Be2SiSe4 (space group I-42m) by ML-r2SCAN+rVV10 → isotopically pure average lattice thermal conductivity at 300 K (r2SCAN, BTE) 22.8 W m⁻¹ K⁻¹